Formula  Space group  Functional  Product of bulk resistivity and mean free path (ρ_0λ) along the optimal axis [×10⁻¹⁶ Ω m²]
orthorhombic Ga₂Ge₃Sr  #63  ML-DFT (r2SCAN)  32.4
Hf3ZrSi5  P63/mcm  ML-r²SCAN+rVV10  14.5
monoclinic Cl₅P₈Pr₈  #14  ML-DFT (r2SCAN)  38.2
trigonal Ca₂Cu₇Zn  #157  ML-DFT (r2SCAN)  11.7
LaPt5Au7  Imm2  ML-DFT (r2SCAN)  14.7
orthorhombic Ni₃Pt₃Ru₂  #71  ML-DFT (r2SCAN)  7.3
La6FeAl2  P-62m  ML-DFT (r2SCAN)  24.9
monoclinic Co₃IrV  #11  ML-DFT (r2SCAN)  11.2
Ta2Mn2BeZnP4  P3m1  ML-DFT (r2SCAN)  28.5
hexagonal PdY₃Zn₅  #189  ML-DFT (r2SCAN)  10.1
monoclinic CuS₄Te₂  #12  ML-r²SCAN+rVV10  31.1
orthorhombic AsCaCu₂Pd₇  #62  ML-DFT (r2SCAN)  17.4
orthorhombic Ge₂PdY  #63  ML-DFT (r2SCAN)  13.0
Au8NbW2  C2/m  ML-DFT (r2SCAN)  13.6
monoclinic CaMg₃O₈Te₁₂Y₂₄  #8  ML-r²SCAN+rVV10  37.7
orthorhombic MoPt₃  #65  ML-DFT (r2SCAN)  5.59
tetragonal CoPdSe₂  #131  ML-DFT (r2SCAN)  33.9
rhombohedral CdFe₂₉Sc₃Ta₆  #160  ML-DFT (r2SCAN)  20.3
tetragonal Ca₅SbY₄  #123  ML-DFT (r2SCAN)  31.5
Ba4In2O  I41/amd  ML-DFT (r2SCAN)  51.7
orthorhombic Mg₂Sc₃Se  #65  ML-DFT (r2SCAN)  18.7
tetragonal Ag₃Hf₃NiRh₅  #115  ML-DFT (r2SCAN)  16.5
orthorhombic In₄LaMg₃  #51  ML-DFT (r2SCAN)  16.9
LaMgRu2W4  Amm2  ML-DFT (r2SCAN)  13.0